Ag3TaS4 (space group P-43m), interstitial Mg, in the growth that favours it most by ML-r2SCAN+rVV10 with HSE06 band edges (remark: further charges may be stable) => midgap formation energy 3.5 eV
cubic magnesium ditelluride (MgTe2) (space group Pa-3), Te-site As (As(Te)), growth conditions most conducive to defect formation by ML-r2SCAN+rVV10 with HSE06 band edges (remark: further charges may be stable) => midgap formation energy 0.8 eV
orthorhombic Bi2 Mg1 O5 (space group Pbca), Mg-site Ag (Ag(Mg)) by an ML model of the study of a defect (r2SCAN, against HSE06's band edges) (remark: further charges may be stable) => defect formation enthalpy at mid-gap EF under the growth conditions most favourable to the defect 0.5 eV
Y6WO12 (space group R-3), Mg on Y's site, in the growth that favours it most by ML-r2SCAN with HSE06 band edges (remark: further charges may be stable) => midgap formation energy 0.9 eV
Gd2V2O2Se3 (space group R-3m), V vacancy, in the growth that favours it most by ML-r2SCAN with HSE06 band edges (remark: further charges may be stable) => midgap formation energy 0.3 eV
hexagonal La3 N1 Nd3 O13 Y1 (space group P63), Nd-site Zr (Zr(Nd)), growth conditions most conducive to defect formation by ML-r2SCAN with HSE06 band edges (remark: further charges may be stable) => midgap formation energy 0.7 eV
orthorhombic gallium orthotantalate (GaTaO4) (space group Pnc2), Ga-site Zn (Zn(Ga)) by an ML model of the study of a defect (r2SCAN, against HSE06's band edges) (remark: further charges may be stable) => defect formation enthalpy at mid-gap EF under the growth conditions most favourable to the defect 0.5 eV
orthorhombic Ga4 La1 Na1 S8 (space group Fddd), S-site P (P(S)), growth conditions most conducive to defect formation by ML-r2SCAN with HSE06 band edges (remark: further charges may be stable) => midgap formation energy 1.4 eV
monoclinic Bi2 O4 Sr1 (space group C2/m), Bi-site Lu (Lu(Bi)) by an ML model of the study of a defect (r2SCAN+rVV10, against HSE06's band edges) (remark: further charges may be stable) => defect formation enthalpy at mid-gap EF under the growth conditions most favourable to the defect 1.1 eV
cubic Mg3 O1 Sn1 (space group Pm-3m), O vacancy (V(O)), growth conditions most conducive to defect formation by ML-r2SCAN with HSE06 band edges (remark: further charges may be stable) => midgap formation energy 0.8 eV
tetragonal Cd2 Cu1 Ga1 Te4 (space group I-4), Cd-site Gd (Gd(Cd)) by an ML model of the study of a defect (r2SCAN, against HSE06's band edges) (remark: further charges may be stable) => defect formation enthalpy at mid-gap EF under the growth conditions most favourable to the defect 1.3 eV
orthorhombic ordered Sn0.5Ge0.5O2 (space group Cmmm), Mg interstitial (Mg(i)) by an ML model of the study of a defect (r2SCAN, against HSE06's band edges) (remark: further charges may be stable) => defect formation enthalpy at mid-gap EF under the growth conditions most favourable to the defect 0.3 eV